These calculated values have been blurred a little, so none is exact.

The approximate HSE06 number for the binding energy of the complex (neutral defects, > 0 is attractive) of the F_i-Sc_Hf complex in baddeleyite-type HfO2 (remark: Sc_Hf–F_i(0) can rearrange into a lower defect; the host may rearrange around Sc_Hf–F_i(0); Sc_Hf–F_i can rearrange into a lower defect; the host may rearrange around F_i(0); F_i can rearrange into a lower defect) is about 1.3 eV.
We consider the Ga_i-B_Ga complex in hexagonal GaN, for which the approximate HSE06 binding energy of the complex (neutral defects, > 0 is attractive) is about 3.07 eV.
Approximate HSE06 binding energy of the complex (neutral defects, > 0 is attractive) for Cl on C's site next to a vacancy of Si in 4H-SiC (P63mc) (remark: v_Si can rearrange into a lower defect): about 7.57 eV.
Turning to the N_i-C_Si complex in 4H-SiC (P63mc) (remark: C_Si–N_i(0) can rearrange into a lower defect; C_Si–N_i can rearrange into a lower defect; N_i can rearrange into a lower defect), the approximate HSE06 binding energy of the complex (neutral defects, > 0 is attractive) amounts to 1.62 eV.
The approximate HSE06 prediction for the binding energy of the complex (neutral defects, > 0 is attractive) of C on Al's site next to Zn on Al's site in alpha-Al2O3 (R-3c) is 4.52 eV.
[approximate HSE06] The binding energy of the complex (neutral defects, > 0 is attractive) for F on O's site next to Sc on Mg's site in MgO (Fm-3m) is 0.3 eV.
When the H_i-As_Ge complex in diamond-cubic Ge (Fd-3m) is treated with approximate HSE06, the binding energy of the complex (neutral defects, > 0 is attractive) is about 1.43 eV.
Here the binding energy of the complex (neutral defects, > 0 is attractive) for the Ti_Si-As_Si complex in 4H-SiC is given by approximate HSE06 as about 0.68 eV.
Question: For the Na_i-Ga_Si complex in diamond cubic Si, what is the binding energy of the complex (neutral defects, > 0 is attractive) in approximate HSE06? Answer: 1.98 eV.
The binding energy of the complex (neutral defects, > 0 is attractive) obtained with approximate HSE06 for the Sc_Ga-C_N complex in wurtzite GaN (P63mc) is about 0.16 eV.
In the approximate HSE06 description of the Cu_i-Mg_Si complex in quartz (SiO2) (P3221) (remark: Mg_Si–Cu_i(0) can rearrange into a lower defect; Mg_Si–Cu_i can rearrange into a lower defect; the host may rearrange around Mg_Si(0)), the binding energy of the complex (neutral defects, > 0 is attractive) is about 8.00 eV.
What does approximate HSE06 give for the binding energy of the complex (neutral defects, > 0 is attractive) of the Cd_In-Cd_In complex in ZB InP (remark: the host may rearrange around Cd_In–Cd_In(0))? 0.2 eV.
The approximate HSE06 number for the binding energy of the complex (neutral defects, > 0 is attractive) of C on N's site next to S on N's site in BN (F-43m) is 5.52 eV.
Approximate HSE06 predicts the binding energy of the complex (neutral defects, > 0 is attractive) for the V_Ge-Sb_Ge complex in tetragonal GeO2 (remark: the host may rearrange around Sb_Ge–v_Ge(0); v_Ge(0) can rearrange into a lower defect; the host may rearrange around v_Ge(0); v_Ge can rearrange into a lower defect) to be about 3.34 eV.
Checked the approximate HSE06 binding energy of the complex (neutral defects, > 0 is attractive) for the Li_i-Be_Ga complex in cubic GaAs and got about 1.50 eV.
With the approximate HSE06 functional, the binding energy of the complex (neutral defects, > 0 is attractive) for interstitial H next to interstitial N in wurtzite AlN (P63mc) works out to about 4.01 eV.
